Surrogate-model predictions

Task: estimate the estimated HSE06 result for W hopping between interstitial positions in rutile SnO₂ (space group #136) (charge state +2).
Answer: migration barrier 1.68 eV

Task: estimate the ML-predicted r2SCAN result for Ti hopping between interstitial positions in wurtzite GaN (space group #186) (charge state +4).
Answer: migration barrier 1.68 eV